Surrogate-model predictions

crystal, theory, work of separation [J m-2]
cubic HoMg(100)/cubic TmIn3(110) junction, surrogate r²SCAN+rVV10, 2.28